Read every value below as a machine-learned estimate of what the stated method would give, not as a calculation or measurement. Some random noise has been added.

For the defect-defect binding energy for the 1NN complex of the Hf adatom with Ge on the Mo sublattice in 1L MoSe2 (remark: all defects neutral), the surrogate HSE value is 2.3 eV.
Here the pair binding energy for neutral pair from neutral constituents (positive if bound) for the complex formed by an interstitial copper atom and a substitutional carbon impurity at the tellurium site (Cu_i–C_Te) in cubic TeZn is given by surrogate HSE as 2.4 eV.
Within surrogate HSE, the E$_{b}$ (neutral pair from neutral constituents, positive = bound) for a pair made of hafnium in an interstitial position and scandium incorporated on the boron sublattice (Hf$_{i}$–Sc$_{B}$) in h-BN (P6$_{3}$/mmc) comes to about 2.4 eV.
Question: For interstitial Pt next to interstitial vanadium in zinc-blende GaAs (F-43m), what is the E_b (isolated defects minus complex) for neutral pair from neutral constituents in surrogate HSE? Answer: about 1.3 eV.
Density functional theory with surrogate HSE puts the binding energy (neutral pair from neutral constituents, positive = bound) for the vacancy-N pair (V_Zn–N_Te) in zincblende zinc telluride at -0.4 eV.
